Learned estimates of DFT results for possibly hypothetical materials (not calculations).

- In0.25Ga0.75As/In0.75Ga0.25P on AlP0.8125Sb0.1875(110): ML-HSE06 with spin–orbit coupling (remark: this method failed a lab check) valence band offset of In0.25Ga0.75As with respect to In0.75Ga0.25P 0.48 eV
- InxGa1−xAs (x = 0.375)/MgS0.4375Se0.1875Te0.375 heterojunction, coherently strained to (001)-oriented InP: ML-HSE06 with spin–orbit coupling (remark: this method failed a lab check) valence band offset of In0.375Ga0.625As with respect to MgS0.4375Se0.1875Te0.375 0.99 eV
- In0.125Ga0.875Sb/In0.3125Al0.6875As on InP(001): ML-HSE06 with spin–orbit coupling (remark: this method failed a lab check) valence band offset of In0.125Ga0.875Sb with respect to In0.3125Al0.6875As 1.23 eV
- In0.375Al0.375Ga0.25As/GaP heterojunction, coherently strained to (001)-oriented Al0.375Ga0.625P: ML-HSE06 with spin–orbit coupling (remark: this method failed a lab check) valence band offset of In0.375Al0.375Ga0.25As with respect to GaP 0.64 eV
- InxAl1−xSb (x = 0.1875)/Zn0.625Cd0.375Se0.375Te0.625 heterojunction, coherently strained to (001)-oriented InAs: ML-HSE06 with spin–orbit coupling (remark: this method failed a lab check) valence band offset of In0.1875Al0.8125Sb with respect to Zn0.625Cd0.375Se0.375Te0.625 0.72 eV
- In0.0625Al0.125Ga0.8125N/AlN on In0.0625Ga0.9375N(0001): ML-HSE06 with spin–orbit coupling (remark: this method failed a lab check) valence band offset of In0.0625Al0.125Ga0.8125N with respect to AlN 0.40 eV
- Si1−xGex (x = 0.5)/Si0.5Ge0.375Sn0.125 heterojunction, coherently strained to (001)-oriented Si0.5Ge0.5: ML-HSE06 with spin–orbit coupling (remark: this method failed a lab check) valence band offset of Si0.5Ge0.5 with respect to Si0.5Ge0.375Sn0.125 -0.29 eV
- AlSb/GaAs1−xSbx (x = 0.5625) heterojunction, coherently strained to (001)-oriented InAs0.9375P0.0625: ML-HSE06 with spin–orbit coupling (remark: this method failed a lab check) valence band offset of AlSb with respect to GaAs0.4375Sb0.5625 -0.29 eV
- Ge1−xSnx (x = 0.125)/Si1−xGex (x = 0.1875) heterojunction, coherently strained to (001)-oriented Si0.6875Ge0.3125: ML-HSE06 with spin–orbit coupling (remark: this method failed a lab check) valence band offset of Ge0.875Sn0.125 with respect to Si0.8125Ge0.1875 1.06 eV
- GaAs/Hg0.125Cd0.875S on GaAs(110): ML-HSE06 with spin–orbit coupling (remark: this method failed a lab check) valence band offset of GaAs with respect to Hg0.125Cd0.875S 1.16 eV
- In0.875Al0.125Sb/AlSb on GaSb(001): ML-HSE06 with spin–orbit coupling (remark: this method failed a lab check) valence band offset of In0.875Al0.125Sb with respect to AlSb 0.65 eV
- AlAs0.375P0.375Sb0.25/In0.0625Al0.875Ga0.0625P heterojunction, coherently strained to (001)-oriented GaAs0.125P0.875: ML-HSE06 with spin–orbit coupling (remark: this method failed a lab check) valence band offset of AlAs0.375P0.375Sb0.25 with respect to In0.0625Al0.875Ga0.0625P 1.02 eV
- ZnS1−xSex (x = 0.0625)/ZnS1−xSex (x = 0.25) heterojunction, coherently strained to (110)-oriented Zn0.5Mg0.5S: ML-HSE06 with spin–orbit coupling (remark: this method failed a lab check) valence band offset of ZnS0.9375Se0.0625 with respect to ZnS0.75Se0.25 -0.14 eV
- GaAs/AlxGa1−xP (x = 0.25) heterojunction, coherently strained to (001)-oriented GaAs: ML-HSE06 with spin–orbit coupling (remark: this method failed a lab check) valence band offset of GaAs with respect to Al0.25Ga0.75P 0.44 eV
- Al0.6875Ga0.3125As/AlAs0.25P0.75 on InP(001): ML-HSE06 with spin–orbit coupling (remark: this method failed a lab check) valence band offset of Al0.6875Ga0.3125As with respect to AlAs0.25P0.75 0.34 eV
- ZnO/In0.1875Al0.5625Ga0.25N on ZnO(0001): ML-HSE06 with spin–orbit coupling (remark: this method failed a lab check) valence band offset of ZnO with respect to In0.1875Al0.5625Ga0.25N 0.23 eV
- AlAs0.5Sb0.5/GaAs0.75Sb0.25 on InP(001): ML-HSE06 with spin–orbit coupling (remark: this method failed a lab check) valence band offset of AlAs0.5Sb0.5 with respect to GaAs0.75Sb0.25 -0.39 eV
- Al0.25Ga0.75As0.5P0.5/Al0.25Ga0.75As0.9375Sb0.0625 heterojunction, coherently strained to (001)-oriented Si0.125Ge0.875: ML-HSE06 with spin–orbit coupling (remark: this method failed a lab check) valence band offset of Al0.25Ga0.75As0.5P0.5 with respect to Al0.25Ga0.75As0.9375Sb0.0625 -0.28 eV
- Si1−xGex (x = 0.90625)/Si1−xSnx (x = 0.125) heterojunction, coherently strained to (110)-oriented GaAs: ML-HSE06 with spin–orbit coupling (remark: this method failed a lab check) valence band offset of Si0.09375Ge0.90625 with respect to Si0.875Sn0.125 0.36 eV
- In0.1875Al0.8125As0.625P0.375/In0.25Ga0.75As0.3125P0.6875 heterojunction, coherently strained to (001)-oriented GaAs: ML-HSE06 with spin–orbit coupling (remark: this method failed a lab check) valence band offset of In0.1875Al0.8125As0.625P0.375 with respect to In0.25Ga0.75As0.3125P0.6875 -0.31 eV
- In0.25Ga0.75As0.1875Sb0.8125/InxGa1−xAs (x = 0.6875) heterojunction, coherently strained to (110)-oriented Al0.8125Ga0.1875As: ML-HSE06 with spin–orbit coupling (remark: this method failed a lab check) valence band offset of In0.25Ga0.75As0.1875Sb0.8125 with respect to In0.6875Ga0.3125As 0.81 eV
- InxGa1−xAs (x = 0.5)/GaAs1−xPx (x = 0.375) heterojunction, coherently strained to (110)-oriented ZnSe: ML-HSE06 with spin–orbit coupling (remark: this method failed a lab check) valence band offset of In0.5Ga0.5As with respect to GaAs0.625P0.375 0.35 eV
- In0.25Al0.1875Ga0.5625As/Ge heterojunction, coherently strained to (001)-oriented Si: ML-HSE06 with spin–orbit coupling (remark: this method failed a lab check) valence band offset of In0.25Al0.1875Ga0.5625As with respect to Ge -0.59 eV
- CdSe/Zn0.3125Mg0.6875Se0.3125Te0.6875 heterojunction, coherently strained to (001)-oriented GaSb: ML-HSE06 with spin–orbit coupling (remark: this method failed a lab check) valence band offset of CdSe with respect to Zn0.3125Mg0.6875Se0.3125Te0.6875 -0.26 eV
- InxAl1−xAs (x = 0.5625)/HgxMg1−xS (x = 0.0625) heterojunction, coherently strained to (001)-oriented GaAs0.375Sb0.625: ML-HSE06 with spin–orbit coupling (remark: this method failed a lab check) valence band offset of In0.5625Al0.4375As with respect to Hg0.0625Mg0.9375S 1.78 eV
- InAs1−xPx (x = 0.3125)/InxAl1−xAs (x = 0.4375) heterojunction, coherently strained to (110)-oriented GaSb: ML-HSE06 with spin–orbit coupling (remark: this method failed a lab check) valence band offset of InAs0.6875P0.3125 with respect to In0.4375Al0.5625As 0.05 eV
- In0.875Ga0.125As/MgSe on In0.375Al0.625As(001): ML-HSE06 with spin–orbit coupling (remark: this method failed a lab check) valence band offset of In0.875Ga0.125As with respect to MgSe 1.94 eV
- AlAs1−xSbx (x = 0.125)/Al0.875Ga0.125As0.8125P0.1875 heterojunction, coherently strained to (001)-oriented InP: ML-HSE06 with spin–orbit coupling (remark: this method failed a lab check) valence band offset of AlAs0.875Sb0.125 with respect to Al0.875Ga0.125As0.8125P0.1875 0.10 eV
- InP/Hg0.3125Zn0.5625Cd0.125S0.125Se0.875 heterojunction, coherently strained to (001)-oriented GaP: ML-HSE06 with spin–orbit coupling (remark: this method failed a lab check) valence band offset of InP with respect to Hg0.3125Zn0.5625Cd0.125S0.125Se0.875 0.24 eV
- AlxGa1−xAs (x = 0.25)/InxGa1−xAs (x = 0.8125) heterojunction, coherently strained to (001)-oriented InP: ML-HSE06 with spin–orbit coupling (remark: this method failed a lab check) valence band offset of Al0.25Ga0.75As with respect to In0.8125Ga0.1875As -0.06 eV
- AlSb/In0.3125Al0.6875As0.875P0.125 heterojunction, coherently strained to (110)-oriented GaSb: ML-HSE06 with spin–orbit coupling (remark: this method failed a lab check) valence band offset of AlSb with respect to In0.3125Al0.6875As0.875P0.125 0.39 eV
- In0.375Al0.4375Ga0.1875As0.3125Sb0.6875/InAs heterojunction, coherently strained to (001)-oriented In0.125Al0.875Sb: ML-HSE06 with spin–orbit coupling (remark: this method failed a lab check) valence band offset of In0.375Al0.4375Ga0.1875As0.3125Sb0.6875 with respect to InAs 0.22 eV